Machine-learning estimates, not calculations

When Ni on Si moving with a neighbouring V_Si in TiSi2 [Fddd] (C54) is calculated with estimated r2SCAN, the migration barrier is 1.11 eV.
When the +1 state of substitutional In on the C sublattice diffusing with a C vacancy in SiC (3C) is calculated with surrogate r2SCAN, the energy barrier for diffusion (excluding formation) is 6.93 eV.
We ran estimated r2SCAN on W_C bound to a nearest-neighbour C vacancy in the -2 charge state in diamond and found that its migration barrier is 7.94 eV.
We ran estimated r2SCAN on Se hopping via vacancies in CdTe [F-43m] (zinc-blende, on Te's site, paired with a vacancy of Te, charge 0) and found that its energy barrier for diffusion (excluding formation) is 1.64 eV.
When hafnium migration by the interstitial mechanism in Si2N2O [Cmc21] (orthorhombic, charge +4) is calculated with estimated r2SCAN, the long-range migration barrier is 1.52 eV.
When the 0 state of Ta atom at an interstitial site in Al2O3 (θ-phase) is calculated with estimated HSE06, the migration enthalpy is 0.79 eV.
When the -2 state of substitutional N on the P sublattice diffusing with a P vacancy in GaP (zinc-blende) is calculated with estimated r2SCAN, the rate-limiting migration barrier is 2.69 eV.
When the -2 state of S_i in YF3 [Pnma] (orthorhombic) is calculated with ML-estimated r2SCAN, the diffusion barrier is 1.11 eV.
We ran ML-predicted r2SCAN on Mn_N bound to a nearest-neighbour N vacancy in ZrN [Fm-3m] (rock-salt) and found that its activation energy for migration is 3.8 eV.
We ran ML-HSE06 on the +1 state of Cu_Ga bound to a nearest-neighbour Ga vacancy in GaSb [F-43m] (zinc-blende) and found that its energy barrier for diffusion (excluding formation) is 1.37 eV.
We ran ML-r2SCAN on P hopping via vacancies in NiSi2 [Fm-3m] (fluorite-type, on Ni's site, paired with a vacancy of Ni) and found that its migration enthalpy is 2.6 eV.
We ran ML-estimated r2SCAN on the interstitial Lu atom in the +3 charge state in ZnO [P63mc] (wurtzite) and found that its hopping barrier for long-range diffusion is 1.17 eV.